According to ML-r2SCAN, monoclinic RhDy3O6 (#10) (remark: without LO-TO splitting) has an ω_max(Γ) of 650 1/cm. At the ML-r2SCAN level, Sc3Cr3In2S10 (C2/m) (remark: without LO-TO splitting) shows an ω_max(Γ) of 346 1/cm. At the ML-r2SCAN level, ScZn2 (Imma) (remark: without LO-TO splitting) shows an ω_max(Γ) of 250 1/cm. According to ML-r2SCAN, BaSrMn4O16 (Fddd) (remark: without LO-TO splitting) has an ω_max(Γ) of 1022 1/cm. At the ML-r2SCAN level, orthorhombic PtMgSr (#62) (remark: without LO-TO splitting) shows an ω_max(Γ) of 239 1/cm. According to ML-r2SCAN, monoclinic LaY3O3 (#12) (remark: without LO-TO splitting) has an ω_max(Γ) of 412 1/cm. At the ML-r²SCAN+U level, tetragonal Zr3Gd2Na2O10 (#139) (remark: without LO-TO splitting) shows an ω_max(Γ) of 805 1/cm. According to ML-r²SCAN+U, Ba2FeAsO6 (P21) (remark: without LO-TO splitting) has an ω_max(Γ) of 793 1/cm. According to ML-PBEsol, triclinic Zr3Gd4Se12 (#2) (remark: without LO-TO splitting) has an ω_max(Γ) of 234 1/cm. At the ML-r²SCAN+U level, monoclinic Pb4Sn2Ti3Hf3O18 (#9) (remark: without LO-TO splitting) shows an ω_max(Γ) of 808 1/cm. At the ML-r2SCAN level, monoclinic ordered Rb0.25Li0.75O (#12) (remark: without LO-TO splitting) shows an ω_max(Γ) of 909 1/cm. At the ML-r2SCAN level, Ba3NaBiO6 (R-3c) (remark: without LO-TO splitting) shows an ω_max(Γ) of 547 1/cm. According to ML-HSEsol, tetragonal In3AgPt2Ti3Li2 (#119) (remark: without LO-TO splitting) has an ω_max(Γ) of 424 1/cm. According to ML-r²SCAN+D4, trigonal SnZn24Mg11O36 (#164) (remark: without LO-TO splitting) has an ω_max(Γ) of 627 1/cm. At the ML-r2SCAN level, tetragonal Sn4Zn4CaSrO14 (#139) (remark: without LO-TO splitting) shows an ω_max(Γ) of 729 1/cm. According to ML-r²SCAN+rVV10, CsNdS2 (R-3m) (remark: without LO-TO splitting) has an ω_max(Γ) of 263 1/cm. According to ML-r2SCAN, monoclinic RhPtCuS4 (#8) (remark: without LO-TO splitting) has an ω_max(Γ) of 392 1/cm. According to ML-r2SCAN, orthorhombic RuScAg2O5 (#62) (remark: without LO-TO splitting) has an ω_max(Γ) of 707 1/cm. At the ML-r2SCAN level, cubic PdSb4O6 (#227) (remark: without LO-TO splitting) shows an ω_max(Γ) of 705 1/cm. At the ML-r²SCAN+rVV10 level, hexagonal Cu3Cr3Rb6TeS12 (#187) (remark: without LO-TO splitting) shows an ω_max(Γ) of 459 1/cm. According to ML-r2SCAN, monoclinic CaPO3 (#14) (remark: without LO-TO splitting) has an ω_max(Γ) of 1148 1/cm. At the ML-r²SCAN+rVV10 level, monoclinic IrAsS4 (#12) (remark: without LO-TO splitting) shows an ω_max(Γ) of 384 1/cm. According to ML-HSE06, PbBi6O4(AsO4)4 (P-1) (remark: without LO-TO splitting) has an ω_max(Γ) of 869 1/cm. According to ML-r²SCAN+U, triclinic Hf2Zn2O7 (#2) (remark: without LO-TO splitting) has an ω_max(Γ) of 911 1/cm.